# Estimates from a network trained on simulations for possibly hypothetical materials (not calculations)

HfPbO4 (Ima2) was studied in ML-r2SCANh, where its predicted band gap equals 2.25 eV.
Zr15BaC12S6 (P-31m) was studied in ML-r2SCAN meta-GGA, where its predicted band gap equals 0.00 eV.
Ru7Ga10Nb8Ti4 (Pmmm) was studied in ML-r2SCAN meta-GGA, where its predicted band gap equals 0.00 eV.
Within ML-r2SCAN meta-GGA, Sn8PtY4 (Pmm2) is found to have a predicted band gap of 0.00 eV.